ML estimates for materials that may not exist:

Task: estimate the ML-r2SCAN result for a-Co21Fe64Y15 (remark: a learned potential made the glass; the modulus is about 15% above a fully relaxed glass's).
Answer: Young's modulus (Y) 106 GPa

Q: What does ML-r2SCAN+rVV10 on a learned potential's paths give for Ga hopping between interstitial positions in Ga8Sb7As [F-43m, cubic] (ion charge: 3, path: the easiest)?
A: The diffusion energy barrier is 0.7 eV.

Q: What does ML-r2SCAN give for Ca2Zn5In3Pd10 [Fm-3m]?
A: The incompressibility is 118 GPa.

Task: estimate the ML-r2SCAN result for the (111) V2TiBaO8 surface [C2/m, monoclinic].
Answer: ionization potential (IP) 7.5 eV

Task: estimate the ML-r2SCAN+rVV10 with HSE06 band edges result for a Ni(001) coating on MgWO4(−111) (wolframite type).
Answer: n-type SBH 0.9 eV

Task: estimate the ML-r2SCAN+rVV10 with HSE06 band edges result for the ZnSe2(110) (Pa-3)/YVO4(110) (I4_1/amd) interface.
Answer: valence band offset of ZnSe2 with respect to YVO4 3.5 eV

Q: What does ML-r2SCAN+rVV10 give for Ge2Sb2Se5(0001) (P-3m1) with a Sb2Te(0001) (P-3m1) overlayer (remark: this method failed a lab check)?
A: The work of separation per unit area is 0.3 J/m².

Task: estimate the ML-r2SCAN+rVV10 result for HfInScS5 [C2/c, monoclinic] (at 300 K).
Answer: isotopically pure lattice thermal conductivity 2.8 W m-1 K-1

Task: estimate the ML-r2SCAN result for Pa4Zr2C3S3 [C2/c, monoclinic].
Answer: estimated E_gap 0.0 eV

Q: What does ML-r2SCAN+rVV10 with HSE06 band edges give for a film of Au(100) (Fm-3m) on La3TaO7(100) (Cmcm) (remark: this method failed a lab check)?
A: The n-type SBH is 3.9 eV.

Q: What does ML-r2SCAN+U give for the (11-1) Bi2Cu2Cr7Zn4O24 surface [P-1, triclinic]?
A: The specific surface energy is 0.9 J/m².

Task: estimate the ML-r2SCAN+rVV10 with HSE06 band edges result for the ZrO2(100) (P4_2/nmc)/Hf2N2S(0001) (P-3m1) interface.
Answer: valence band offset of ZrO2 with respect to Hf2N2S -2.6 eV

Task: estimate the ML-HSE06 + spin-orbit coupling result for a Ge/Cd0.5Zn0.5S heterostructure, pseudomorphic on ZnSe(001) (remark: this method failed a lab check).
Answer: conduction band offset of Zn0.5Cd0.5S with respect to Ge -0.2 eV

Task: estimate the ML-r2SCAN result for RuAl in contact with CdTe(001).
Answer: interfacial energy σ 1.0 J/m²

Task: estimate the ML-r2SCAN result for the (100) surface of Ca4HfO4 [P4/nmm].
Answer: workfunction 2.7 eV

Task: estimate the ML-r2SCAN+U result for IrIn2MnLa2N5 [C2/c, monoclinic] (remark: without LO-TO splitting).
Answer: top zone-centre optical mode 701 1/cm

Task: estimate the ML-r2SCAN+U result for the gallium–zinc anti-site defect pair in Ga3Zn2AlO8 [Fd-3m, cubic] (charge: 0).
Answer: antisite pair formation energy (nearby sites) 0.4 eV

Task: estimate the ML-r2SCAN result for crystalline TaWN2/a-ZrO2, interfacial oxygen 4.5 nm⁻² (remark: a learned potential made the glass).
Answer: unrelaxed work of adhesion 4.5 J/m²

Q: What does an ML model of the study of a defect (r2SCAN, against HSE06's band edges) give for K on Ba's site in Ba2BiNbO6 [R-3] (remark: further charges may be stable)?
A: The formation energy of the defect with the Fermi level at mid-gap, under growth conditions that favour it is -0.9 eV.

Task: estimate the ML-r2SCAN result for Ru3Mn/a-SiO2 (remark: a learned potential made the glass; this method failed a lab check).
Answer: eWF 4.4 eV

Q: What does ML-r2SCAN+rVV10 give for TiSi(210) (Pnma) with an Ag3AsS4(110) (Pmn2_1) overlayer (remark: this method failed a lab check)?
A: The work of separation per unit area is 1.4 J/m².

Task: estimate the ML-HSE06 + spin-orbit coupling result for a Ge/Ge0.125Si0.875 heterostructure, pseudomorphic on GaAs(110) (remark: this method failed a lab check).
Answer: valence band offset of Ge with respect to Si0.875Ge0.125 0.5 eV

Q: What does ML-r2SCAN+rVV10 with HSE06 band edges give for a film of Hf(10-11) (P6_3/mmc) on Sc2S3(001) (Fddd) (remark: this method failed a lab check)?
A: The n-type SBH is 0.1 eV.

Q: What does ML-r2SCAN+rVV10 with HSE06 band edges give for a film of Rh(110) (Fm-3m) on ZrO2(001) (P4_2/nmc) (remark: this method failed a lab check)?
A: The n-type SBH is 1.8 eV.